Rough figures, taken from calculations and perturbed at random.

The value we adopt for the approximate HSE06 hybrid DFT three-dimensional migration energy of interstitial Cr diffusion in diamond-cubic C (q=0) (remark: At the highest saddle the closed shell isn't the lowest electronic state) is 2.90 eV.
The n-type Schottky barrier obtained with approximate r2SCAN+rVV10 with HSE06 band edges for a cubic molybdenum(111) contact on orthorhombic Sr3As4(010) (remark: this method failed a lab check: a barrier's change between two metals on one substrate) is about 0.71 eV.
Our approximate HSE06 hybrid DFT estimate of the E(0/-2) - E_VBM for an O interstitial in A-type La2O3 is 2.21 eV.
The approximate r2SCAN meta-GGA prediction for the Q (diffusion) of vacancy-mediated vanadium diffusion on the Mo sublattice in bcc Mo is 4.6 eV.
Modelling a complex of Ge replacing Si and the Na interstitial in low quartz (SiO2) (remark: the host may rearrange around Ge_Si–Na_i(-1); the host may rearrange around Na_i(-1)) with approximate HSE06 hybrid DFT, one finds that the binding energy E_b (positive if bound) for E_F at the CBM is 2.33 eV.
